Estimates, from a fitted model

# ML-estimated bulk modulus [GPa]; ML-estimated thermal conductivity [W/(m K)]; ML-estimated α_L [10⁻⁶/K]; ML-estimated formation energy [eV/atom]; ML-estimated shear modulus G [GPa]
Al50N2 | 79 88 20 -0.09 34.3
CuO2Rb2 | 36.1 1.72 22 -1.2 14.3
As10BiGd3 | 65 1.96 12 -0.69 33.5
Bi1.9Ni0.6438Pt0.0962Tb | 78 10.9 14 -0.63 30.2
Dy5Cl24 | 13.1 1.16 28 -1.9 6.4
AgEuSe2 | 56 0.97 15 -1.3 21.5
GdOs | 118 19.4 9 -0.19 48.7
In0.05Ga0.95As | 72 17.0 6.3 -0.40 44.4